# Output of a DFT surrogate for known or invented materials (not simulated directly)

| compound | symmetry | system | functional | remark | (0/-1) CTL above the VBM [eV] |
|---|---|---|---|---|---|
| BeLi₂SiS₄ | I4̄ | V_Si | ML-r²SCAN with HSE06 band edges | further charges may be stable | 2.7 |